# Neural-network predictions for possibly hypothetical materials

Q: What does ML-HSE give for monoclinic RbAgPS3 (C2/m)?
A: The estimated bandgap energy is 2.76 eV.

Task: estimate the ML-HSE result for Ba2Ga3Si (P-6m2).
Answer: estimated bandgap energy 0.00 eV

Task: estimate the ML-GW (G₀W₀@r2SCAN+U) result for double perovskite La2NiIrO6.
Answer: estimated bandgap energy 1.23 eV

Q: What does ML-evGW0 give for LiNbO3-type MgSiO3?
A: The estimated bandgap energy is 9.53 eV.